Learned estimates of DFT results for possibly hypothetical materials

According to ML-HSE, Na6(PO4)2·H2O (C2/c) has an estimated electronic band gap of 6.39 eV. At the ML-HSE level, IrCrS3 (P21/m) shows an estimated electronic band gap of 1.08 eV. At the ML-HSE level, Nb2PSe2 (R-3m) shows an estimated electronic band gap of 0.00 eV. At the ML-HSE level, Tl3Mn2SbS6 (C2/m) shows an estimated electronic band gap of 0.11 eV.